Surrogate-model predictions for real and hypothetical materials (not simulated directly):

In0.375Ga0.625As0.25Sb0.75/ZnS0.125Te0.875 on GaSb(001) by ML-HSE06 + SOC (remark: this method failed a lab check) => conduction-band offset (ZnS0.125Te0.875 minus In0.375Ga0.625As0.25Sb0.75) 0.80 eV
NiRh2Be6 [Cm], (112) surface by ML-r2SCAN meta-GGA => work function Φ 4.93 eV
Si0.40625Ge0.59375/Si0.4375Sn0.5625 interface (substrate: Si0.5Ge0.5(110)) by ML-HSE06 + SOC (remark: this method failed a lab check) => valence-band offset (Si0.40625Ge0.59375 minus Si0.4375Sn0.5625) -0.51 eV
BaSnNb2O8 [P21] by ML-r2SCAN meta-GGA => me* 2.55 mₑ
LaMn9Si4B4 [C2/m], (001) surface by ML-r2SCAN meta-GGA => work function Φ 3.14 eV
LuIr2(111)/InP(110) interface by ML-r2SCAN+rVV10 with HSE06 band edges (remark: this method failed a lab check) => electron barrier height 0.33 eV
Co3IrO6 [Ia-3] by ML-r2SCAN meta-GGA => estimated bandgap 0.00 eV
non-crystalline (TeO2)0.83(In2O3)0.064(MgO)0.106 by ML-r2SCAN+rVV10 (remark: a learned potential made the glass) => gravimetric density 5.51 g/cm3